Surrogate-model predictions

crystal; symmetry; case; theory; remark; result
c-Si; -; first-neighbour pair formed by the P_Si substitutional defect and the Co interstitial; surrogate HSE06; shallow levels aren't counted; ε(+1/0) above the valence band maximum 0.85 eV
hexagonal La2O3; P-3m1; As_O substitution paired with indium at a lanthanum site; surrogate HSE06; shallow levels aren't counted; thermodynamic -1/-3 level above the valence band 4.91 eV
monoclinic HfO2; -; complex of the W-on-Hf substitution and one Cu atom in an interstitial position at nearest-neighbour separation; surrogate HSE06; -; binding energy of the complex formed via W_Hf(0) + Cu_i(+1) → W_Hf–Cu_i(+1) 0.39 eV
α-quartz SiO2; -; extra Li atom between lattice sites with the Li interstitial as its nearest neighbour; estimated HSE06; -; binding energy (positive if they attract) (Li_i(+1) + Li_i(+1) → Li_i–Li_i(+2)) -1.17 eV
monoclinic zirconium(IV) oxide; -; interstitial H adjacent to interstitial vanadium; estimated DFT-HSE06; -; pairing energy for (H(i)–vanadium(i))^3+ formed from H(i)^+ + vanadium(i)^2+ (energy cost of separating the pair) -0.24 eV
sphalerite ZnSe; -; Li at a Zn site next to a F_i interstitial; ML-predicted HSE06; -; defect-pair binding energy for Li_Zn(-1) + F_i(-1) → Li_Zn–F_i(-2) -0.2 eV
zinc-blende GaAs; -; interstitial Cr next to interstitial Mn; ML-predicted HSE06; -; binding energy for all-neutral constituents 0.66 eV
alpha-Al2O3; R-3c; nearest-neighbor pair of a copper interstitial and cadmium in place of one aluminum atom; ML-estimated HSE06; shallow levels aren't counted; +1/0 ionization level above the VBM 3.16 eV
GaN; P63mc; interstitial chromium diffusion, wurtzite, charge +1; ML-r2SCAN; -; migration energy 1.37 eV
4H-SiC; P63mc; Se at a site normally held by C directly beside Sc substituting for Si; ML-predicted HSE06; shallow levels aren't counted; ε(0/-1) − E_V 3.09 eV
HfSiO4; I41/amd; complex of molybdenum at a silicon site and a F_i interstitial; ML-HSE06; shallow levels aren't counted; +1/0 charge-state transition energy above the VBM 3.5 eV
C; Fd-3m; C-site Al with an adjacent C vacancy [+1], diamond-cubic; ML-estimated r2SCAN; -; energy barrier for diffusion (excluding formation) 8.7 eV
Rh; -; vacancy-assisted F on Rh sites (with V_Rh), fcc; ML-predicted r2SCAN; -; migration barrier 1.1 eV
wurtzite BeO; -; Si on Be's site next to W on Be's site; ML-estimated HSE06; shallow levels aren't counted; ε(0/-1) above the valence band maximum 7.5 eV
bulk 2H-WSe2; -; Au interstitial with charge -1; ML-estimated r2SCAN; -; activation energy for migration 1.3 eV
anatase TiO2; -; B at a site normally held by Ti paired with Na at an interstitial site at nearest-neighbour distance; surrogate HSE06; shallow levels aren't counted; thermodynamic +1/0 level above the valence band 0.84 eV